Machine-learning estimates, not calculations

- I4/mmm In(001) on Fddd RuGa2(111): ML-estimated r2SCAN+rVV10 (remark: this method failed a lab check: work of separation) interface separation energy 1.71 J m⁻²
- Pt(111)/tungsten carbide-type MoC(10−11): ML-estimated r2SCAN+rVV10 (remark: this method has passed no lab check, and failed one on pairs that react) work of interfacial separation per unit area 4.33 J m⁻²
- B2 ErMg(110) on a rhombohedral Ni3C(11-23) substrate: ML-estimated r2SCAN+rVV10 interface separation energy 3.97 J m⁻²
- P63/mmc Ru(0001) on P4/mmm TiAl(001): ML-estimated r2SCAN+rVV10 interface separation energy 5.85 J m⁻²